Estimated by a model fitted to DFT

Compound	Method	Remark	W$_{sep}$ [J/m^2]
cubic FeNi$_3$(110) on D022 NbGa$_3$(001)	ML-estimated r2SCAN+rVV10	-	4.16
hexagonal palladium silicide (10$\bar{1}$0) on tetragonal manganese(II) fluoride (110)	ML-estimated r2SCAN+rVV10	this method failed a lab check: work of separation	0.86
scandium(0001) coating on B-terminated magnesium diboride (0001) (aluminium diboride type)	ML-estimated r2SCAN+rVV10	this method has passed no lab check, and failed one on pairs that react	5.94
Cmcm HfGe2(010) on P-3m1 Ag2F(10-10)	ML-estimated r2SCAN+rVV10	-	2.43
P4/mbm RbAlF4(001) on Pca21 HfO2(100)	ML-estimated r2SCAN+rVV10	-	0.17
cubic Co$_2$MnSi(110) on CsCl-type NdZn(100)	ML-estimated r2SCAN+rVV10	-	3.07
Pd(001) on SrF2(110) (fluorite structure)	ML-estimated r2SCAN+rVV10	this method failed a lab check: a work of adhesion's change between two substrates	0.64
Pnma Nb2C(100) on Pm-3m TmIn3(100)	ML-estimated r2SCAN+rVV10	-	3.08